Properties predicted by machine learning for real and hypothetical materials.

Calculations on the hexagonal CaIn$_{2}$P$_{2}$(10$\bar{1}$0)/chalcopyrite copper aluminum ditelluride (001) heterointerface with ML-r2SCAN+rVV10 with HSE06 band edges yield a valence offset (film less substrate) of 1.14 eV.
Calculations on the trigonal lanthanum oxyselenide (0001)/orthorhombic osmium diphosphide (010) heterointerface with ML-r2SCAN+rVV10 with HSE06 band edges yield a valence offset (film less substrate) of -0.33 eV.
Calculations on the hexagonal tungsten disulfide (0001)/trigonal zirconium diselenide (0001) heterointerface with ML-r2SCAN+rVV10 with HSE06 band edges yield a valence offset (film less substrate) of 0.31 eV.
Calculations on P63/mmc WSe2(0001) on P21/c LaVO4(010) with ML-r2SCAN+rVV10 with HSE06 band edges yield a valence offset (film less substrate) of 3.07 eV.
Calculations on P212121 As2O5(100) on P4/nmm PrOCl(001) with ML-r2SCAN+rVV10 with HSE06 band edges (remark: 4f levels left out) yield a valence offset (film less substrate) of -1.80 eV.
With ML-r2SCAN+rVV10 with HSE06 band edges, we obtain for the rhombohedral Ge$_{4}$As$_{2}$Te$_{7}$(0001)/low-BaSi$_{2}$O$_{5}$(100) heterointerface a valence offset (film less substrate) of 1.90 eV.
With ML-r2SCAN+rVV10 with HSE06 band edges, we obtain for the rhombohedral aluminum fluoride (10$\bar{1}$4)/rhombohedral Y$_{6}$WO$_{12}$(01$\bar{1}$2) heterointerface a valence offset (film less substrate) of -3.92 eV.
Calculations on the tetragonal strontium peroxide (001)/columbite-type calcium metaniobate (100) heterointerface with ML-r2SCAN+rVV10 with HSE06 band edges yield a valence offset (film less substrate) of 0.23 eV.